Compound & Space group & System & Method & Remark & Result \\
\hline
monolayer SnSe on NiSi2(111) & - & - & ML-r²SCAN+rVV10 & - & unrelaxed work of adhesion 0.98 J/m² \\
Sb(0001)/BaSO₄(001) (baryte type) stack & - & - & ML-r²SCAN+rVV10 & this method failed a lab check & ideal work of separation 0.21 J/m² \\
Pb(001) on B-ended VB2(0001) (aluminium diboride structure) & - & - & ML-r²SCAN+rVV10 & this method failed a lab check & ideal work of separation 1.56 J/m² \\
BN & P63mc & B and N on each other's sites, charge: 0 & ML-r²SCAN & - & energy cost of swapping two nearby atoms 10.42 eV \\
melt-quenched amorphous Zr₀.₅₆Bi₀.₁₉Ti₀.₁₉Nb₀.₀₆Ox & - & - & ML-r²SCAN+rVV10 & a learned potential made the glass & modulus of elasticity 111 GPa \\
iron(II,III) sulfide (Fe₃S₄) & P1̄ & (001) face & ML-r²SCAN & - & specific surface energy 0.26 J/m² \\
β-Ga₁.₇₅In₀.₂₅O₃/β-In₀.₅Al₀.₅GaO₃ interface, coherently strained to (2̄01)-oriented β-Al₀.₅Ga₁.₅O₃ & - & - & an ML model of a dielectric-dependent hybrid with spin–orbit coupling & this method failed a lab check & electron barrier from the first layer into the second layer 0.12 eV \\
orthorhombic ScSi(001) deposited on cubic SrS(100) & - & - & ML-r²SCAN+rVV10 with HSE06 band edges & this method failed a lab check & n-SBH 0.72 eV \\
Li2BaTe2 & Pnma & (110) surface & ML-r²SCAN & - & specific surface energy 0.40 J/m² \\
VNi₃ contact to AlSb(001) & - & - & ML-r²SCAN & - & interface energy per unit area 0.63 J/m² \\
Mn in Pt at 800 K & - & - & ML-r²SCAN & - & grain boundary segregation free energy 0.09 eV \\
melt-quenched amorphous ZrLaOx (Zr:La = 94:6) & - & - & ML-r²SCAN+rVV10 & a learned potential made the glass & ΔEf -3.68 eV atom⁻¹ \\